Estimated by a model fitted to DFT

Task: estimate the ML-estimated r2SCAN+rVV10 result for antifluorite Rh2P (110) deposited on cubic ZnS (100) (remark: this method failed a lab check: work of separation).
Answer: work of separation (WoS) 1.4 J/m2

Task: estimate the ML-estimated r2SCAN+rVV10 result for TaN (10-11) (P-62m) deposited on tetragonal CuBSe2 (101) (remark: this method failed a lab check: work of separation).
Answer: work of separation (WoS) 2.2 J/m2

Task: estimate the ML-estimated r2SCAN+rVV10 result for hexagonal Ru (10-10) deposited on MAX-phase Ti2GaN (10-10).
Answer: work of separation (WoS) 3.1 J/m2

Task: estimate the ML-estimated r2SCAN+rVV10 result for cubic ScAl3 (100) deposited on monoclinic CuAl (10-1).
Answer: work of separation (WoS) 2.4 J/m2

Q: What does ML-estimated r2SCAN+rVV10 give for β′-NbRu (110) deposited on Ruddlesden-Popper Ba2ZrS4 (001) (remark: this method failed a lab check: work of separation)?
A: The work of separation (WoS) is 1.7 J/m2.

Q: What does ML-estimated r2SCAN+rVV10 give for bcc Li (110) deposited on orthorhombic PtSi (100)?
A: The work of separation (WoS) is 2.7 J/m2.

Q: What does ML-estimated r2SCAN+rVV10 give for the interface between CuAu (101) and rock salt-type ZrC (110) (remark: this method has passed no lab check, and failed one on pairs that react)?
A: The interfacial cleavage energy is 3.5 J/m2.

Task: estimate the ML-estimated r2SCAN+rVV10 result for L21 Co2FeAl (100) deposited on hexagonal WS2 (0001) (remark: this method failed a lab check: work of separation).
Answer: work of separation (WoS) 1.8 J/m2

Q: What does ML-estimated r2SCAN+rVV10 give for cubic Laves phase PrPt2 (100) deposited on rhombohedral LaCuO3 (01-12)?
A: The work of separation (WoS) is 5.6 J/m2.

Task: estimate the ML-estimated r2SCAN+rVV10 result for fcc Pb (110) deposited on bcc Nb (100).
Answer: work of separation (WoS) 2.5 J/m2

Q: What does ML-estimated r2SCAN+rVV10 give for hexagonal NdGa2 (10-11) deposited on orthorhombic SrHfO3 (001) (remark: this method failed a lab check: work of separation)?
A: The work of separation (WoS) is 1.7 J/m2.

Task: estimate the ML-estimated r2SCAN+rVV10 result for orthorhombic Ti3B4 (001) deposited on hexagonal Ru (0001).
Answer: work of separation (WoS) 4.5 J/m2